ML-r2SCAN+rVV10 predicts that PdC10N2Y10Cl6 (#2) has a shear modulus G of 29.6 GPa. ML-r2SCAN+rVV10 gives Y2MnSe3O10 (I4/mmm) a shear modulus G of 33.0 GPa. ML-DFT (r2SCAN) gives Ba4BiFeO8 (Cmmm) a shear modulus G of 49 GPa. ML-r2SCAN+U predicts that Bi2SrO4 (#62) has a shear modulus G of 28.2 GPa. ML-DFT (r2SCAN) predicts that Ca2ZnNb7 (P4mm) has a shear modulus G of 26.6 GPa. ML-DFT (r2SCAN) predicts that Hf2Fe2Sc3 (#65) has a shear modulus G of 39.7 GPa. ML-DFT (r2SCAN) predicts that Cu4MnY6Li9 (#43) has a shear modulus G of 15.0 GPa. ML-DFT (r2SCAN) gives InIr5Sc6 (#71) a shear modulus G of 61 GPa.